Surrogate-model predictions

Calculations on Ta on Hf's site next to interstitial Co in HfO2 (Pca21) with ML-predicted HSE06 (remark: shallow levels aren't counted) yield a transition level above valence band (-1/-2) of 5.1 eV.
With ML-estimated HSE06, we obtain for an extra, interstitial Cu atom beside substitutional Al on the Ga sublattice in wurtzite GaN a E_B (neutral) of 0.09 eV.